Surrogate-model predictions

Formula & Theory & Remark & Result \\
\hline
cubic Ca$_3$SnO(110) deposited on cubic CdS(110) & estimated r2SCAN+rVV10 & - & interface separation energy 1.26 J/m^2 \\
cubic TiN(100) deposited on orthorhombic Sr$_3$Sn$_2$O$_7$(100) & estimated r2SCAN+rVV10 & this method failed a lab check: work of separation & interface separation energy 1.06 J/m^2 \\
cubic Mo(110) deposited on orthorhombic CuSe$_2$(010) & estimated r2SCAN+rVV10 & - & interface separation energy 3.32 J/m^2 \\
Zn(0001) on InTaO4(−111) (wolframite structure) & estimated r2SCAN+rVV10 & this method failed a lab check: a work of adhesion's change between two substrates & work of interfacial separation per unit area 0.74 J/m^2 \\
orthorhombic TaB(010) deposited on cubic GaN(100) & estimated r2SCAN+rVV10 & this method failed a lab check: work of separation & interface separation energy 5.75 J/m^2 \\
monoclinic Nb$_2$O$_5$(100) deposited on tetragonal Ca$_3$BN$_3$(110) & estimated r2SCAN+rVV10 & - & interface separation energy 1.57 J/m^2 \\
hexagonal PtSn(10$\bar{1}$0) deposited on TiO$_2$(112) [I4$_1$/amd] & estimated r2SCAN+rVV10 & this method failed a lab check: work of separation & interface separation energy 0.53 J/m^2 \\
Sn(100) on top of N-terminated Ta$_2$N($\bar{1}$2$\bar{1}$1) & estimated r2SCAN+rVV10 & this method has passed no lab check, and failed one on pairs that react & work of interfacial separation per unit area 1.84 J/m^2 \\
tetragonal Zr$_2$Ni(101) deposited on cubic Cu(111) & estimated r2SCAN+rVV10 & - & interface separation energy 3.3 J/m^2 \\
cubic Ir(110) deposited on orthorhombic Ca$_2$Si(001) & estimated r2SCAN+rVV10 & this method failed a lab check: work of separation & interface separation energy 3.6 J/m^2 \\
Ru(0001) on top of ReB$_2$(11$\bar{2}$0) & estimated r2SCAN+rVV10 & this method has passed no lab check, and failed one on pairs that react & work of interfacial separation per unit area 5.46 J/m^2 \\
cubic Pd(111) deposited on cubic LaH$_2$(111) & estimated r2SCAN+rVV10 & - & interface separation energy 3.56 J/m^2 \\
P6322 Ni3N(0001) on F-43m ZnSe(111)B & estimated r2SCAN+rVV10 & this method failed a lab check: work of separation & interface separation energy 2.07 J/m^2 \\
cubic LiTl(100) deposited on cubic AuZn(110) & estimated r2SCAN+rVV10 & - & interface separation energy 1.75 J/m^2 \\
hexagonal Tc(0001) deposited on hexagonal Ti$_2$InN(10$\bar{1}$0) & estimated r2SCAN+rVV10 & - & interface separation energy 2.55 J/m^2 \\
C2/m Nb6C5(021) on R-3m Ba2PCl(0001) & estimated r2SCAN+rVV10 & this method failed a lab check: work of separation & interface separation energy 0.8 J/m^2 \\
P4/mmm MnAl(001) on Pnnm NiSb2(010) & estimated r2SCAN+rVV10 & - & interface separation energy 2.35 J/m^2 \\
Pm-3m NbO(100) on P-3m1 TiS2(0001) & estimated r2SCAN+rVV10 & this method failed a lab check: work of separation & interface separation energy 2.23 J/m^2 \\
cubic LuRh$_2$(111) deposited on tetragonal V$_5$Si$_3$(110) & estimated r2SCAN+rVV10 & - & interface separation energy 5.06 J/m^2 \\
tetragonal CoPt(101) deposited on cubic BN(110) & estimated r2SCAN+rVV10 & this method failed a lab check: work of separation & interface separation energy 1.53 J/m^2 \\
orthorhombic PdSi(011) deposited on orthorhombic CuTe(001) & estimated r2SCAN+rVV10 & - & interface separation energy 0.61 J/m^2 \\
Pm-3m HoTl(110) on Im-3m Nb(100) & estimated r2SCAN+rVV10 & - & interface separation energy 2.91 J/m^2 \\
cubic Co$_2$MnAl(110) deposited on orthorhombic V$_2$MoO$_8$(010) & estimated r2SCAN+rVV10 & this method failed a lab check: work of separation & interface separation energy 2.75 J/m^2 \\
trigonal NiTe$_2$(0001) deposited on cubic ScPtSb(100) & estimated r2SCAN+rVV10 & this method failed a lab check: work of separation & interface separation energy 1.03 J/m^2 \\